Estimates, from a fitted model

The ML-estimated Knoop hardness associated with V2Cr6Sb3Te6Se10 is 1.27 GPa.
The tabulated ML-estimated hardness of Ba₆Ni₃O₅ is 2.82 gigapascals.
Datasheet — Ga₁₁Gd₆Nd₃O₃₀
ML-estimated indentation hardness ........ 9 gigapascals
Assume the ML-estimated hardness of Ta₀.₄W₀.₆C is 19.8 gigapascals.